Estimated by a model fitted to DFT

formula & space group & system & method & migration barrier [eV] \\
\hline
AlN & P63mc & Co migration by the interstitial mechanism, wurtzite, charge +2 & estimated HSE06 & 1.7 \\
diamond-cubic Si & - & vacancy-assisted diffusion of substitutional In on Si sites, charge state +1 & estimated r2SCAN & 2.11 \\